Learned estimates of DFT results for materials that may not exist:

According to an ML model of a dielectric-dependent hybrid + spin-orbit coupling, β-Al1.25Ga0.75O3/β-Al1.25In0.5Ga0.25O3 on β-AlGaO3(−201) (remark: this method failed a lab check) has an electron barrier from the first layer into the second of -0.57 eV.
At the ML model of a dielectric-dependent hybrid + spin-orbit coupling level, K0.5Na0.5Nb0.5Sb0.5O3/SrSnO3 on SrSnO3(001) (remark: this method failed a lab check) shows an electron barrier from the first layer into the second of -0.33 eV.
According to an ML model of a dielectric-dependent hybrid + spin-orbit coupling, the AgNbO3/AgTaO3 heterojunction, pseudomorphic on BaZr0.75Hf0.25O3(001) (remark: this method failed a lab check) has an electron barrier from the first layer into the second of 0.72 eV.
At the ML model of a dielectric-dependent hybrid + spin-orbit coupling level, the Pb0.5Sr0.5TiO3/PbTiO3 heterojunction, pseudomorphic on SrTiO3(001) (remark: this method failed a lab check) shows an electron barrier from the first layer into the second of -0.13 eV.